Calculated results with some random noise added

crystal & symmetry & system & functional & remark & result \\
\hline
4H-SiC & P63mc & vanadium (V, which isn't a vacancy) on Si's site next to interstitial F & approximate HSE06 & - & complex binding energy (positive = bound) for vanadium_Si^1+ + F_i^1+ -> (vanadium_Si-F_i)^2+ 0.6 eV \\
Si2N2O & Cmc21 & B atom occupying a Si site & approximate HSE06 & - & transition level for 0/-1 relative to the VBM 1.37 eV \\
Sc2O3 & - & interstitial Li atoms in charge state +1, bixbyite & approximate r2SCAN & - & long-range migration barrier (in all three dimensions) 0.72 eV \\
wurtzite GaN & P63mc & single F interstitial adjacent to Sc at a site normally held by Ga & approximate HSE06 & Sc_Ga–F_i(+1) can rearrange into a lower defect; Sc_Ga–F_i can rearrange into a lower defect; the host may rearrange around Sc_Ga–F_i(+1) & thermodynamic charge transition level (+1/-1) from the valence band 1.02 eV \\
bixbyite In2O3 & - & Hf_In substitutional defect with N on the O sublattice as its nearest neighbour & approximate HSE06 & Hf_In–N_O(+3) has rearranged away from the named sites & E_C − ε(+3/+2) 1.71 eV \\
rutile TiO2 & - & Nb occupying one Ti site as a nearest neighbour of Mg substituting for Ti & approximate HSE06 & sensitive to the host's soft mode & pair binding energy at total charge -1 -0.29 eV \\
ZrO2 & P21/c & Fe in interstitial configuration, q = 0, monoclinic, unpaired electrons: 2 & approximate r2SCAN & - & migration barrier (within the (1 0 0) plane) 2.4 eV \\
wurtzite BeO & - & interstitial Mg atoms carrying total charge +2 & approximate r2SCAN & In r2SCAN a form with the displaced host atom further from the guest, or the host further rearranged, lies up to 0.2 eV below the lowest compact form & energy barrier for diffusion (excluding formation) (within the (0 0 1) plane) 0.64 eV \\
GaSb & - & interstitial La atoms with charge +3, zinc-blende & approximate HSE06 & - & activation energy for migration (in all three dimensions) 2 eV \\
WSe2 & P63/mmc & interstitial B in charge state -1, bulk 2H & approximate HSE06 & - & kinetic barrier to long-range diffusion (within the (0 0 1) plane) 1.58 eV \\
zinc-blende AlAs & - & single O atom replacing As next to a vacancy on the Al sublattice & approximate HSE06 & v_Al can rearrange into a lower defect & pair binding energy (O_As(+1) + v_Al(-1) → O_As–v_Al(0)) 1.81 eV \\
Au & Fm-3m & migration of interstitial F, fcc & approximate r2SCAN & - & migration barrier (in all three dimensions) 0.34 eV \\
α-quartz SiO2 & - & substitutional Al on the Si site as a nearest neighbour of the Na interstitial & approximate HSE06 & - & binding energy (positive if they attract) (Fermi level at the valence band's top) 0.19 eV \\
hafnon, HfSiO4 & - & Al in place of one Si atom next to substitutional N on the O sublattice & approximate HSE06 & - & binding energy associated with Al_Si(-1) + N_O(0) → Al_Si–N_O(-1) -0.11 eV \\
LaAlO3 & R-3c & Na atom at an interstitial site in charge state +1, rhombohedral & approximate HSE06 & - & kinetic barrier to long-range diffusion (in all three dimensions) 1.13 eV \\
β-Ga2O3 & - & complex of the Be_Ga substitutional defect and Ca at a site normally held by Ga at nearest-neighbour separation & approximate HSE06 & the host may rearrange around Be_Ga–Ca_Ga(+1) & energy gain upon Be_Ga(+1) + Ca_Ga(0) → Be_Ga–Ca_Ga(+1) 1.17 eV \\
diamond & - & Al_C substitution next to phosphorus at a carbon site & approximate HSE06 & - & pair binding energy for a Fermi level at mid-gap -0.51 eV \\
ferroelectric orthorhombic HfO2 & - & Ti on the Hf site & approximate HSE06 & - & transition level above valence band (-1/-2) 5.37 eV \\
Hf0.5Zr0.5O2 in hafnia's polar orthorhombic form, with Hf and Zr in alternate (001) planes & - & yttrium in place of one hafnium atom beside substitutional aluminum on the hafnium sublattice & approximate HSE06 & the host may rearrange around Al_Hf–Y_Hf(0) & binding energy (positive if they attract) (between neutral defects) 1.44 eV \\
zinc-blende InP & - & +2 state of S_P–V_P pair & approximate HSE06 & The guest and the vacancy have formal charges of one sign, so they may repel, and be kept together only by the definition & migration barrier (in all three dimensions) 2.37 eV \\
wurtzite AlN & P63mc & C atom occupying a N site next to C at a N site & approximate HSE06 & - & E_B (neutral) 0.74 eV \\
InGaZnO4 & - & S_int(0), ordered crystalline & approximate HSE06 & - & kinetic barrier to long-range diffusion (along [0 1 0]) 0.48 eV \\
beta-Si3N4 & - & Hf at a Si site next to Mg in place of one Si atom & approximate HSE06 & the host may rearrange around Hf_Si–Mg_Si(+1) & thermodynamic charge transition level (+1/0) from the valence band 0.17 eV \\
silicon & - & 1NN complex of H at an interstitial site with Ag occupying one Si site & approximate HSE06 & - & 0/-1 level, VBM-referenced 0.75 eV \\
In0.5Ga0.5As, with In and Ga in alternate (001) planes (the real alloy is mostly random) & - & P_As-V_As pair, q = +1 & approximate r2SCAN & - & migration barrier (within the (0 0 1) plane) 2.92 eV \\
zinc-blende SiGe & - & Si vacancy, an ordered alloy & approximate HSE06 & - & transition level above valence band (-2/-3) 1.41 eV \\
BN & F-43m & B vacancy & approximate HSE06 & - & thermodynamic -1/-2 level above the valence band 3.54 eV \\
zinc-blende GaP & - & complex of O at a P site and Te replacing a P atom & approximate HSE06 & the host may rearrange around O_P–Te_P(0) & position of the +2/0 level above the VBM 0.36 eV \\
YOF & R-3m & migration of interstitial ruthenium, rhombohedral, charge +1, unpaired electrons: 1 & approximate HSE06 & The lowest form's or the saddle's largest moves, in the smaller cell and then in HSE06, add up to over 0.8 Å, so HSE06's value is less sure & rate-limiting migration barrier (within the (0 0 1) plane) 3.52 eV \\
MgO & Fm-3m & substitutional N on the O sublattice next to a vacancy on the O site & approximate HSE06 & - & transition level above valence band (+1/0) 3.4 eV \\
Al2O3 & - & S_O bound to a nearest-neighbour O vacancy, q = +2, θ-phase & approximate r2SCAN & - & migration barrier (along [0 1 0]) 2.22 eV \\
wurtzite ZnO & - & Cl at a site normally held by O paired with N substituting for O at nearest-neighbour distance & approximate HSE06 & - & binding energy, neutral complex from neutral partners 1.41 eV \\